Predictions of a model fitted to DFT for real and hypothetical materials (not calculations).

formula & symmetry & case & functional & remark & result \\
\hline
GaAs/Si0.9375Sn0.0625 on GaAs(001) & - & - & ML-HSE06 + SOC & this method failed a lab check & valence band offset ΔE$_v$ (positive if lower in Si$_{0.9375}$Sn$_{0.0625}$) 0.0 eV \\
LaZn4 on Si(001) & - & - & ML-r2SCAN with HSE06 band edges & this method failed a lab check & electron Schottky barrier 0.3 eV \\
TaFe$_4$W & F$\bar{4}$3m, cubic & - & ML-r2SCAN & - & ħω_p 3.3 eV \\
Ag$_3$C & P$\bar{4}$m2, tetragonal & migration of the Ag vacancy, path: the easiest & ML-r2SCAN on a learned potential's paths & - & E$_m$ 0.3 eV \\
a-SiO$_2$ covered by crystalline HfTiC$_2$ & - & - & ML-r2SCAN & a learned potential made the glass; this method failed a lab check & effective work function of the metal on the dielectric 4.5 eV \\
VMnGa5 & I4/m & - & ML-r2SCAN, quasi-harmonic to first order & - & α$_V$/3 at 300 K (r2SCAN) 16 ppm/°C \\
ScIn$_4$Ga$_3$O$_{12}$ & P2$_1$/m, monoclinic & Fe replacing In (FeIn), in the growth limit that most favours this defect & ML-r2SCAN with HSE06 band edges & further charges may be stable & defect formation energy E^f for a mid-gap Fermi level 0.4 eV \\
CoNi$_4$Pt$_3$ & P4/mmm, tetragonal & - & ML-r2SCAN & - & G 96 GPa \\
AgZn$_3$GaS$_5$ & P1, triclinic & Sr replacing Ag (SrAg) & ML-HSE06 & further charges may be stable & (1+/0) CTL above the VBM 2.9 eV \\
a-Si-Se-Te-Sb (29 at.% Se, 18 at.% Te and 9 at.% Sb, balance Si) & - & - & ML-r2SCAN+D3 & a learned potential made the glass & predicted electronic band gap ignoring tail states 1.5 eV \\
β-Ga$_2$O$_3$/β-AlIn$_{0.25}$Ga$_{0.75}$O$_3$ interface (substrate: β-Al$_{0.75}$In$_{0.5}$Ga$_{0.75}$O$_3$(001)) & - & - & an ML model of a dielectric-dependent hybrid + SOC & this method failed a lab check & conduction band offset ΔE$_c$ (positive if lower in β-Ga$_2$O$_3$) 0.5 eV \\
C & P63/mmc & dilute Cu solute & ML-r2SCAN+rVV10 & - & enthalpy of solution from the pure element 6.9 eV \\
LaRu$_2$ on Cd$_2$SeTe(001) & - & - & ML-r2SCAN & - & specific interface energy γ$_i$ -1.4 J m-2 \\
Ba4Au2BiSb & P4/mmm & - & ML-r2SCAN & - & optical dielectric constant calculated with r2SCAN 14 \\
Mn2PdBi2 & C2/m & Pd and Bi on each other's sites, charge: 0 & ML-r2SCAN & - & energy cost of swapping two nearby atoms 1.6 eV \\
Tl6SeSO & C2/m, #12 & at 300 K & ML-r2SCAN & - & isotopically pure κ$_{ph}$ 0.5 W/mK \\
a-Er$_{0.6}$Pr$_{0.4}$O$_{0.91}$N$_{0.39}$ on top of GaN & - & - & ML-r2SCAN with hybrid band edges & a learned potential made the glass; this method failed a lab check; 4f levels left out & electron injection barrier 0.8 eV \\
GaBi$_3$O$_6$ & P$\bar{1}$, triclinic & carriers: electrons & ML-HSE06 with spin-orbit coupling where it matters, over all directions & - & electron band mass 0.8 m_e \\
a-SiYON (34.78 at.% Si, 0.71 at.% Y, 52.25 at.% O and 12.26 at.% N) & - & - & an ML model of a learned potential & - & mass per unit volume 2.5 g/cm³ \\
Ni3Sn4 on AlAs(001) & - & - & ML-r2SCAN with HSE06 band edges & this method failed a lab check & electron Schottky barrier 1.0 eV \\
AgBi$_2$ScO$_6$ & R3, rhombohedral & - & ML-r2SCAN+U & - & G 35 GPa \\
P6$_3$/mmc K$_3$P(10$\bar{1}$0) with a Fm$\bar{3}$m GeTe(100) overlayer & - & - & ML-r2SCAN+rVV10 with HSE06 band edges & - & valence band offset ΔE$_v$ (positive if lower in K$_3$P) 0.3 eV \\
a-Zr$_{0.9}$Ti$_{0.1}$O$_{1.22}$N$_{0.52}$ on top of 1L MoTe$_2$ & - & - & ML-r2SCAN with hybrid band edges & a learned potential made the glass; this method failed a lab check & electron injection barrier 0.9 eV \\
amorphous Sn40In40Hf20 oxide & - & - & ML-r2SCAN & a learned potential made the glass & static dielectric constant ε$_0$ 16 \\
Fe$_{12}$Sn$_3$Ge & P4/mmm, tetragonal & - & ML-r2SCAN & - & ħω_p 4.6 eV \\
Li2Ho2Ga2TeO10 & P21/c & Li migration by the interstitial mechanism, charge: 1, path: the easiest & ML-r2SCAN on a learned potential's paths & - & E$_m$ 0.4 eV \\
Hf3TiGa6Co & Pmc21 & - & ML-r2SCAN & - & ħω_p 2.6 eV \\
Ba0.5Pb0.5TiO3/NaNbO3 on SrHf0.25Ti0.75O3(001) & - & - & an ML model of a dielectric-dependent hybrid + SOC & this method failed a lab check & conduction band offset ΔE$_c$ (positive if lower in Ba$_{0.5}$Pb$_{0.5}$TiO$_3$) -0.1 eV \\
(310) Cs(NH$_3$)$_2$NH$_2$ surface & C222$_1$, orthorhombic & from the bulk band edges & ML-r2SCAN & - & ionization potential (IP) 3.8 eV \\
Mo(111) contact to 1L BiOCl & - & - & ML-r2SCAN+rVV10 with HSE06 band edges & this method failed a lab check & electron Schottky barrier -0.6 eV \\
SrLa3In4O12 & R-3m & neutral O vacancy, O-rich & ML-r2SCAN & - & energy of formation -0.2 eV \\
Fd$\bar{3}$m Si(100) with a Cmc2$_1$ Bi$_2$SiO$_5$(100) overlayer, lattice match 2 & - & - & ML-r2SCAN+rVV10 with HSE06 band edges & - & valence band offset ΔE$_v$ (positive if lower in Si) -2.2 eV \\